All results below come from a machine-learned surrogate that estimates what the named method would give; none is a calculation or measurement. Some random noise has been added.

The table lists the surrogate r2SCAN bulk-to-interface segregation energy for YIn3 (relaxed from COD 1539399) on Si(001) with interstitial Al at the interface (remark: an idealized interface) as -2.6 eV.
The surrogate r2SCAN value of the minimum segregation energy (interface minus semiconductor interior, at the most favourable site) for a substitutional Te atom at the Ge(001) face beneath a layer of a-Al0.8Y0.2O1.5 (remark: an idealized interface; a learned potential made the glass) is -1.38 eV.
Our surrogate r2SCAN estimate of the interface segregation energy (lowest-energy interface site minus semiconductor bulk site) for an extra Ti atom between lattice sites at the NiGe/Si(110) interface (remark: an idealized interface) is -1.7 eV.
The dopant segregation energy (positive if the dopant prefers the semiconductor interior to every interface site) that surrogate r2SCAN assigns to one C atom in place of a host Si atom at the interface between a-Sc0.9Al0.1O1.5 and Si(001) (remark: an idealized interface; a learned potential made the glass) is about -1.21 eV.
Modelling the SrSi/Si(110) interface with a single Fe interstitial (remark: an idealized interface) with surrogate r2SCAN, one finds that the energy of segregation (dopant at the optimal interface site minus dopant in the semiconductor) is about -2.2 eV.
Q: What is the surrogate r2SCAN best-site segregation energy (interface minus semiconductor interior) for S substituting for Si at the CrGe/Si(111) interface (remark: an idealized interface)? A: -2.4 eV.
In the case of interstitial F sitting between the YIn film and the Ge(110) surface (remark: an idealized interface), the segregation energy (best interface site versus semiconductor bulk, negative values favour pile-up) from surrogate r2SCAN is about -3.00 eV.
For a single F interstitial at an interface site in the Mg/Si(001) stack (remark: an idealized interface), the segregation energy per dopant atom at the surrogate r2SCAN level of theory is -3.0 eV.
The entry for one B atom in an interstitial position at the plane of contact between Nb3Rh (relaxed from COD 1538197) and Si(001) (remark: an idealized interface) records the surrogate r2SCAN segregation energy (minimum dopant energy over interface sites minus its energy within the semiconductor) as -2.6 eV.
Entry for an extra Co atom between lattice sites at the interface of Ge(110) with an overlayer of TaC (remark: an idealized interface): surrogate r2SCAN segregation energy (final minus initial energy as the dopant leaves the semiconductor interior for the best interface site) = -2.9 eV.
Q: What is the surrogate r2SCAN segregation energy for a substitutional N atom in the interfacial region of Pt/Ge(111) (remark: an idealized interface)? A: -2.1 eV.
Surrogate r2SCAN puts the interface segregation energy (lowest-energy interface site minus semiconductor bulk site) for the Ta_i defect at the V (bcc)/Si(110) interface (remark: an idealized interface) at -2.7 eV.
With surrogate r2SCAN, the segregation energy (negative when the best interface site is more stable than a site inside the semiconductor) for a substitutional Be atom at the interface between Hf5Ge3 and Si(110) (remark: an idealized interface) is -2.02 eV.
Surrogate r2SCAN | the HfGe2 (C49)/Si(001) interface with B substituting for Si (remark: an idealized interface) | segregation energy (dopant energy at the best interface site minus that inside the semiconductor) | -0.30 eV
For interstitial F in the interfacial region of Zr2Si (relaxed from COD 2310931)/Ge(111) (remark: an idealized interface), the solute segregation energy (energy with the dopant at its preferred interface site less that with it in the semiconductor) expected from surrogate r2SCAN is about -2.6 eV.
The surrogate r2SCAN functional places the segregation energy (energy change on moving the dopant from inside the semiconductor to its most stable interface site) for an interstitial Al atom located at the Si(001)/a-Ta0.7La0.3O2.2 boundary (remark: an idealized interface; a learned potential made the glass) at -3.0 eV.
[surrogate r2SCAN] The dopant segregation energy for the As_Ge substitutional defect sitting between the Mo3Si film and the Ge(001) surface (remark: an idealized interface) is about -1.34 eV.
